Estimates, from a fitted model

# ML-estimated highest zone-center phonon frequency [cm⁻¹]; ML-estimated formation energy [eV atom⁻¹]
Fe0.21Co0.79Se is 280 -0.34
Li2Ti3CoO8 is 772 -2.83
Ba2Mn3S6O18 (P21/c) is 1117 -2.00
Co0.8Mn0.2S2 is 440 -0.56
Rb2BiAgFe3Cl12 is 331 -1.34
Eu4Bi2O9 is 613 -2.78
Ho6Zn3TeMo3O20 is 807 -2.83
Ho2CaO4 is 638 -3.73
TiHO is 1287 -1.83
NaNiP is 386 -0.54
CrTeS4 is 421 -0.39
In0.84Al0.16GaP2 is 414 -0.46
Mn(TeSe2)2 (R-3m) is 234 -0.24
CeCo4Sb12 (Im-3) is 257 -0.29
Pr0.02Y0.98BiO3 is 631 -2.54
MgPb2SeO6 is 867 -1.48
CsGa(NH2)4 (P4/n) is 3279 -0.37
RbHg2S2 is 320 -0.58
ErGaO3 is 694 -3.14
CsCaCO3Cl is 1501 -2.41
Fe3Sn6H24Se4N6 (P-1) is 2336 -0.20
AlCd4Ni8 is 314 -0.15
YZnGe0.9Sn0.1 is 248 -0.71
RbCuF3 is 485 -2.39